Output of a DFT surrogate (not first-principles results):

Formula & Space group & Method & Refractive-index anisotropy at 589 nm \\
\hline
F2 Mo1 O2 & R32, rhombohedral & ML-r²SCAN shifted to the HSE06 gap & 0.218 \\
Dy3 Ga8 O24 Sc4 Sm1 & R-3, rhombohedral & ML-r²SCAN shifted to the HSE06 gap & 0.027 \\
H14 N16 & P2$_{1}$, monoclinic & ML-r²SCAN+rVV10 shifted to the HSE06 gap & 0.250 \\
C$_{17}$H$_{12}$FPO$_{2}$ & P-1, triclinic & ML-r²SCAN+rVV10 shifted to the HSE06 gap & 0.32 \\
Cs3 F6 Rb2 Tl1 & C2/m, monoclinic & ML-r²SCAN shifted to the HSE06 gap & 0.0047 \\
Ba3 O9 Sn2 Ti1 & C2/m, monoclinic & ML-r²SCAN+U shifted to the HSE06 gap & 0.0086 \\
La2MoVO6 & P21/c & ML-r²SCAN+U shifted to the HSE06 gap & 0.185 \\
F3 O1 V1 & P2$_{1}$2$_{1}$2$_{1}$, orthorhombic & ML-r²SCAN+rVV10 shifted to the HSE06 gap & 0.132 \\
Cd3 Mg1 Mn2 Ni1 O8 & R-3c, rhombohedral & ML-r²SCAN+U shifted to the HSE06 gap & 0.160 \\
Ag1 Eu1 O12 P4 & C2/c, monoclinic & ML-r²SCAN shifted to the HSE06 gap & 0.131 \\
Cu3 O9 W2 & Pnma, orthorhombic & ML-r²SCAN shifted to the HSE06 gap & 0.111 \\
Ag1 Ca2 F8 & P-1, triclinic & ML-r²SCAN shifted to the HSE06 gap & 0.44 \\